Estimated by a model fitted to DFT

hafnium dioxide (Pca21), lutetium–rhenium defect pair (Lu_Hf–Re_Hf) / ML-predicted HSE06 / pair binding energy (energy cost of separating the pair) for (Lu_Hf–Re_Hf)⁰ from Lu_Hf⁻ + Re_Hf⁺: 0.24 eV
theta-aluminium oxide (C2/m), zinc–vacancy defect pair (Zn_Al–Va_Al) / ML-predicted HSE06 / pair binding energy (energy cost of separating the pair) for (Zn_Al–Va_Al)⁰ from Zn_Al⁰ + Va_Al⁰: 0.45 eV
3C-SiC (F-43m), Ge on Si's site next to interstitial vanadium (V, which isn't a vacancy) / ML-HSE06 / pair binding energy (energy cost of separating the pair) for (Ge_Si–vanadium_i)⁰ from Ge_Si⁰ + vanadium_i⁰: -0.01 eV
wurtzite GaN (P63mc), Zr on Ga's site next to interstitial F / ML-estimated HSE06 / pair binding energy (energy cost of separating the pair) for (Zr_Ga–F_i)²⁺ from Zr_Ga⁺ + F_i⁺: 0.04 eV